Estimated by a model fitted to DFT

film of KCl(100) on Ga₂S₃(010) by estimated r²SCAN+rVV10 -> work of separation 0.23 J/m²
film of NiSi(011) on TiSe(10-10) by estimated r²SCAN+rVV10 -> work of separation 1.2 J/m²
film of AgInSe₂(101) on hexagonal BN(0001) by estimated r²SCAN+rVV10 -> work of separation 0.24 J/m²
film of NbRh₃(100) on Bi₂GeO₅(100) by estimated r²SCAN+rVV10 (remark: this method failed a lab check: work of separation) -> work of separation 3.01 J/m²
film of hexagonal BN(0001) on ScPtSb(110) by estimated r²SCAN+rVV10 -> work of separation 0.36 J/m²
Fm-3m Ir(110) on Cmcm ZrSi2(001) by estimated r²SCAN+rVV10 -> work of separation 5.07 J/m²
film of FeNi₃(111) on Pd₁₃Te₃(111) by estimated r²SCAN+rVV10 -> work of separation 3.17 J/m²
film of PtSi(011) on TaAs(001) by estimated r²SCAN+rVV10 -> work of separation 3.76 J/m²